## AgTcO4 (Cmcm, no. 63)
ML-DFT-r2SCAN results
Eg (r2SCAN, no SOC): 1.8 eV

## KSbBr4 (C2/c, no. 15)
ML-DFT-r2SCAN results
Eg (r2SCAN, no SOC): 3.0 eV

## BaY2PtO5 (P4/mbm, no. 127)
ML-DFT-r2SCAN results
Eg (r2SCAN, no SOC): 2.8 eV

## Rb2SnF6 (Fm-3m, no. 225)
ML-DFT-r2SCAN results
Eg (r2SCAN, no SOC): 6.6 eV

## RbLiAg2Cl4 (I222, no. 23)
ML-DFT-r2SCAN results
Eg (r2SCAN, no SOC): 2.1 eV

## CsKAgH3 (P21/m, no. 11)
ML-DFT-r2SCAN results
Eg (r2SCAN, no SOC): 2.6 eV

## Rb3Cu3Bi2 (R-3m, no. 166)
ML-DFT-r2SCAN results
Eg (r2SCAN, no SOC): 1.4 eV

## MgBi2S4 (R-3m, no. 166)
ML-DFT-r2SCAN results
Eg (r2SCAN, no SOC): 1.4 eV

## ordered Rb0.5Li1.5Te (C2/m, no. 12)
ML-DFT-r2SCAN results
Eg (r2SCAN, no SOC): 3.0 eV

## Sr6SnS8 (Fm-3m)
ML-DFT-r2SCAN results
Eg (r2SCAN, no SOC): 1.6 eV

## CsBSe2 (R-3c, no. 167)
ML-DFT-r2SCAN results
Eg (r2SCAN, no SOC): 2.7 eV

## Mg4TeSe2S (Pmn21)
ML-DFT-r2SCAN results
Eg (r2SCAN, no SOC): 3.2 eV

## ZrNb2Al2SnF22 (P3, no. 143)
ML-DFT-r2SCAN results
Eg (r2SCAN, no SOC): 3.6 eV

## Li3Tl2InBr6 (C2/m)
ML-DFT-r2SCAN results
Eg (r2SCAN, no SOC): 2.3 eV

## C12H16Rb2MgN12O16 (C2/m, no. 12)
ML-DFT-r2SCAN results
Eg (r2SCAN, no SOC): 5.2 eV

## BiVSiO6 (P21/c, no. 14)
ML-DFT-r2SCAN results
Eg (r2SCAN, no SOC): 2.8 eV